Estimated by a model fitted to DFT

Crystal & Functional & Remark & Result \\
\hline
MgAg(111) (Pm-3m)/Si(100) (Fd-3m) stack & ML-predicted r²SCAN+rVV10 & this method failed a lab check: work of separation & work per unit area to separate the interface into two free surfaces 2 J/m^2 \\
I4/m Nb5Te4(100) on Pnnm Pd2B(010) & ML-predicted r²SCAN+rVV10 & - & work per unit area to separate the interface into two free surfaces 0.9 J/m^2 \\
P3m1 CuScS2(11-20) on P63/mmc Al5C3N(0001) & ML-predicted r²SCAN+rVV10 & - & work per unit area to separate the interface into two free surfaces 1 J/m^2 \\
Rh2P(111) (Fm-3m)/NbSi2(10-11) (P6222) stack & ML-predicted r²SCAN+rVV10 & - & work per unit area to separate the interface into two free surfaces 3.2 J/m^2 \\
MgB4(101) (Pnma)/BaAgP(10-10) (P63/mmc) stack & ML-predicted r²SCAN+rVV10 & - & work per unit area to separate the interface into two free surfaces 1.3 J/m^2 \\
Nb3Te(111) (Pm-3n)/Bi2Se3(0001) (R-3m) stack & ML-predicted r²SCAN+rVV10 & this method failed a lab check: work of separation & work per unit area to separate the interface into two free surfaces 2.4 J/m^2 \\
Cs2SnCl6(111) (Fm-3m)/Rb2O(111) (Fm-3m) stack & ML-predicted r²SCAN+rVV10 & - & work per unit area to separate the interface into two free surfaces 0.4 J/m^2 \\
film of Ca(001) on wolframite-type MgWO4(010) & ML-predicted r²SCAN+rVV10 & this method failed a lab check: a work of adhesion's change between two substrates & reversible work per unit area to separate the interface into two free surfaces 1.4 J/m^2 \\
I4/mmm TiH2(101) on Pnma TiB(001) & ML-predicted r²SCAN+rVV10 & - & work per unit area to separate the interface into two free surfaces 3.3 J/m^2 \\
RuSb2(010) (Pnnm)/AgInSe2(101) (I-42d) stack & ML-predicted r²SCAN+rVV10 & - & work per unit area to separate the interface into two free surfaces 0.9 J/m^2 \\
V6Si5(010) (Ibam)/ScBO3(10-14) (R-3c) stack & ML-predicted r²SCAN+rVV10 & this method failed a lab check: work of separation & work per unit area to separate the interface into two free surfaces 1.5 J/m^2 \\
LaRh2(111) (Fd-3m)/HfMo2(111) (Fd-3m) stack & ML-predicted r²SCAN+rVV10 & - & work per unit area to separate the interface into two free surfaces 4.9 J/m^2 \\